Machine-learning estimates, not calculations

At the ML-predicted r2SCAN+rVV10 level, Sn(100) in contact with TaN-ended ε-TaN-structured TaN(11−21) (remark: this method has passed no lab check, and failed one on pairs that react) shows a work of separation of 2 J/m². At the ML-predicted r2SCAN+rVV10 level, Ce(111) in contact with MgF2(101) (remark: this method failed a lab check: a work of adhesion's change between two substrates) shows a work of separation of 0.84 J/m². At the ML-predicted r2SCAN+rVV10 level, P21/m Bi2In4S9(100) on I4/m CsAgO(110) shows a work of separation of 0.38 J/m². According to ML-predicted r2SCAN+rVV10, Mg(0001) with a VRh3(100) overlayer has a work of separation of 3.52 J/m². According to ML-predicted r2SCAN+rVV10, RuSi(110) with a NdSb(100) overlayer (remark: this method failed a lab check: work of separation) has a work of separation of 2 J/m². According to ML-predicted r2SCAN+rVV10, Zn(0001) in contact with LaInO3(100) (remark: this method failed a lab check: a work of adhesion's change between two substrates) has a work of separation of 1.06 J/m². According to ML-predicted r2SCAN+rVV10, Im-3m Na(100) on P213 CoSi(110) has a work of separation of 1.51 J/m². At the ML-predicted r2SCAN+rVV10 level, Co2Si(101) with a Pd4Se(110) overlayer shows a work of separation of 4.07 J/m².